ML estimates for possibly hypothetical materials (not simulated directly).

ML-r2SCAN+rVV10 with HSE06 band edges predicts that Ti on Ga's site in GaSb (P63mc) (remark: further charges may be stable) has a transition level ε(+/0) measured from the VBM of 0.03 eV.